Estimated by a model fitted to DFT

We ran surrogate r²SCAN+rVV10 on a NbSe3(10-1) (P2_1/m)/Y2Si2O7(010) (C2/m) stack (remark: this method failed a lab check: work of separation) and found that its interfacial work of separation is 0.4 J m-2.
We ran surrogate r²SCAN+rVV10 on Pm-3m YPd3(111) on P-3m1 CaI2(0001) (remark: this method failed a lab check: work of separation) and found that its interfacial work of separation is 0.5 J m-2.
We ran surrogate r²SCAN+rVV10 on a Cu(100) (Fm-3m)/Hg3S2Cl2(100) (I2_13) stack (remark: this method failed a lab check: work of separation) and found that its interfacial work of separation is 1.5 J m-2.
When a Ni(100) (Fm-3m)/NbSe2(0001) (P6_3/mmc) stack is calculated with surrogate r²SCAN+rVV10, the interfacial work of separation is 2.1 J m-2.
When Pm-3m ScRh3(100) on Pnma SrNbO3(101) is calculated with surrogate r²SCAN+rVV10, the interfacial work of separation is 3.4 J m-2.
When a Ta2Se(001) (P4/nmm)/MoO2(001) (P4_2/mnm) stack is calculated with surrogate r²SCAN+rVV10, the interfacial work of separation is 1.1 J m-2.
We ran surrogate r²SCAN+rVV10 on CuZn(110) on Ca-ended CaZrO3(010) (orthorhombic perovskite structure) (remark: this method failed a lab check: a work of adhesion's change between two substrates) and found that its interfacial work of separation is 1 J m-2.
When AgMg(110) on Ni2B(112) (CuAl2 structure) is calculated with surrogate r²SCAN+rVV10 (remark: this method has passed no lab check, and failed one on pairs that react), the interfacial work of separation is 3 J m-2.
When a MnPd(101) (P4/mmm)/Cu3TaS4(110) (P-43m) stack is calculated with surrogate r²SCAN+rVV10 (remark: this method failed a lab check: work of separation), the interfacial work of separation is 1.5 J m-2.
When a HfRu(110) (Pm-3m)/PtS(110) (P4_2/mmc) stack is calculated with surrogate r²SCAN+rVV10 (remark: this method failed a lab check: work of separation), the interfacial work of separation is 3.1 J m-2.
We ran surrogate r²SCAN+rVV10 on a CuS(0001) (P6_3/mmc)/VB(111) (Cmcm) stack and found that its interfacial work of separation is 2.4 J m-2.
When Ba(110) on top of LiTaO3(10−10) (lithium niobate type) is calculated with surrogate r²SCAN+rVV10 (remark: this method failed a lab check: a work of adhesion's change between two substrates), the interfacial work of separation is 1.2 J m-2.